Surrogate-model predictions

* zinc-blende GaAs (F-43m), Sc on Ga's site next to a vacancy of As: estimated HSE06 binding energy with the Fermi level at the conduction band's bottom 0.63 eV
* wurtzite AlN, Sr substituting for Al adjacent to substitutional Li on the Al site: ML-HSE06 binding energy of the neutral pair 1.58 eV